Estimated by a model fitted to DFT

Calculations on the magnesium-iron pair (Mg$_{\mathrm{Ti}}$–Fe$_{\mathrm{i}}$) in rutile (O$_2$Ti) with ML-DFT-HSE06 (remark: shallow levels aren't counted) yield a donor level (1+/0) above E$_v$ of 1.31 eV.